## CdIn2GeAs4 (I-42m), Mg on In's site
ML-HSE06 hybrid DFT results
remark: further charges may be stable
charge-state transition level (0/-) referenced to the VBM: 0.0 eV

## As–Se–S glass (16 at.% As, 69 at.% Se and 15 at.% S)
ML-r2SCAN+D3 results
remark: a learned potential made the glass
predicted E_gap (excl. tail states): 1.7 eV

## SSeTc (P-6m2), Se_{S} center, in the growth that favours it most
ML-r2SCAN+rVV10 with HSE06 band edges results
remark: further charges may be stable
formation energy with the Fermi level at midgap: -0.1 eV

## Si-La-O-N glass (cation ratio Si:La = 53:47, N/(N+O) = 0.59)
ML-r2SCAN with HSE06's shift results
remark: a learned potential made the glass; this method failed a lab check
predicted Tauc-plot optical bandgap: 3.7 eV

## Al–Si–B glass (16 at.% Al, 45 at.% Si and 39 at.% B)
ML-r2SCAN meta-GGA results
remark: a learned potential made the glass
material density: 3.8 g/cc

## AlGaN2 (000-1) with a Re3B overlayer
ML-r2SCAN with HSE06 band edges results
remark: this method failed a lab check
barrier height ΦBn: 1.5 eV

## Au7ZnAl2 (I4/mmm)
ML-r2SCAN meta-GGA results
predicted Eg: 0.0 eV

## CaFe12B6 (R-3m), (10-14) surface
ML-RPBE results
RPBE adsorption energy of H: -0.7 eV